Learned estimates of DFT results for materials that may not exist

MnNi6Cu in No. 123 was studied in ML-DFT-r2SCAN, where its B0 equals 196 GPa.
F replacing O (FO) in Ba3Lu2B8MoO10 in No. 74 was studied in ML-DFT-HSE06 (remark: further charges may be stable), where its E(+/0) - E_VBM equals 0.97 eV.
monoclinic Ba2ZnO3(001) covered by cubic SrF2(110) was studied in ML-r²SCAN+rVV10 with HSE06 band edges, where its valence band offset Ev(film) − Ev(substrate) equals -3.71 eV.
Within ML-DFT-r2SCAN, Hg27OSe26(1 0 0) in No. 216 is found to have a γ_surf of 0.21 J/m2.
Within ML-r²SCAN+U, Y2MnO4(PO4) in No. 119 (at 300 K) is found to have a kL (no isotope scattering) of 10.1 W/m·K.
Zn2Co7O12 in No. 17 was studied in ML-r²SCAN+U, where its shear modulus equals 85 GPa.
ML SnO/Td-MoTe2 was studied in ML-r²SCAN+rVV10, where its Wad (unrelaxed) equals 0.20 J/m2.
Within ML-DFT-r2SCAN, Si(111) contacted by HfMo2 is found to have a specific interfacial energy of 0.09 J/m2.
LiAlP2S6 in No. 5 (temperature: 300) was studied in ML-r²SCAN+rVV10, where its directionally averaged lattice thermal conductivity κl at 300 K for a monoisotopic composition (Peierls–Boltzmann equation, r2SCAN) equals 4.0 W/m·K.
Within ML-DFT-r2SCAN, a crystalline Zr3ScC4/a-HfSiO4 gate stack (remark: a learned potential made the glass; this method failed a lab check) is found to have a metal gate effective work function of 3.85 eV.
KTlTeO3 in No. 147 (temperature: 300) was studied in ML-DFT-r2SCAN, where its directionally averaged lattice thermal conductivity κl at 300 K for a monoisotopic composition (Peierls–Boltzmann equation, r2SCAN) equals 0.67 W/m·K.
Within ML-DFT-r2SCAN, Y2HfSn8Te2Se11 in Cc (at 300 K) is found to have a kL (no isotope scattering) of 0.62 W/m·K.
Within ML-r²SCAN+rVV10, Y7SnTeSe2S3 in No. 164 is found to have a shear modulus of 46.3 GPa.
Within ML-r²SCAN+rVV10, La7Te8(0 1 1) in No. 63 is found to have a γ_surf of 0.67 J/m2.
the rock salt-type KBr(001)/Pt(001) interface was studied in ML-r²SCAN+rVV10 (remark: this method failed a lab check), where its reversible work per unit area to separate the interface into two free surfaces equals 0.63 J/m2.
Hf5Sn3 on SiGe(001) was studied in ML-r²SCAN with HSE06 band edges (remark: this method failed a lab check), where its Schottky barrier height for electrons equals 0.57 eV.
Within ML-r²SCAN+rVV10, without spin-orbit coupling, over all directions, C10H21Cl2N3OPt in No. 2 is found to have a conduction-band effective mass of 6.8 m_0.
Within ML-DFT-r2SCAN, Co3Ga7(1 0 0) in No. 229 is found to have a γ_surf of 1.27 J/m2.
LuLaO3(11-20) in No. 161 was studied in an ML model of the study of adsorption in HSE06 (starting from r²SCAN's structures), where its Ead of F using HSE06 equals -0.23 eV.
ML WSi2N4/ZrC(100) was studied in ML-r²SCAN+rVV10 with HSE06 band edges (remark: this method failed a lab check), where its Schottky barrier height for electrons equals 0.73 eV.
Within ML-r²SCAN+rVV10, the olivine-type BeAl2O4(101)/NiAl(110) interface (remark: this method failed a lab check) is found to have a reversible work per unit area to separate the interface into two free surfaces of 1.29 J/m2.
amorphous As48Mg47Ti5 oxynitride with 32% N was studied in an ML model of a learned potential, where its mass per unit volume equals 3.75 g/cc.
Ba6Al5B2N2 in C2/m was studied in ML-r²SCAN, quasi-harmonic to first order, where its r²SCAN orientation-averaged coefficient of linear thermal expansion at 300 K equals 15.3 ppm/°C.
Si(100) contacted by ScRh was studied in ML-r²SCAN with HSE06 band edges (remark: this method failed a lab check), where its Schottky barrier height for electrons equals 0.26 eV.